Approximate values from a learned model for real and hypothetical materials (not simulated directly):

Cu₂Pd₄RhSb₃ (space group P4̄m2, tetragonal) | ML-r2SCAN | interband ε2 (1.5 eV) 17.2
YZr₅N₈ (space group P6̄m2, hexagonal) | ML-r2SCAN | interband ε2 (1.5 eV) 2.22
Y₄PtS₃ (space group Cmmm, orthorhombic) | ML-r2SCAN | interband ε2 (1.5 eV) 9.1
Zr₃ScMn₈ (space group Fd3̄m, cubic) | ML-r2SCAN | interband ε2 (1.5 eV) 29.9
Li₆Ag₅Cd (space group C2/m, monoclinic) | ML-r2SCAN | interband ε2 (1.5 eV) 7.4
AlTiSe₃ (space group C2/m, monoclinic) | ML-r2SCAN+rVV10 | interband ε2 (1.5 eV) 3.21
C₃Au₂ (space group C2/m, monoclinic) | ML-r2SCAN | interband ε2 (1.5 eV) 9.5
Ti₂AlGa₆Co₉ (space group Imm2, orthorhombic) | ML-r2SCAN | interband ε2 (1.5 eV) 22.9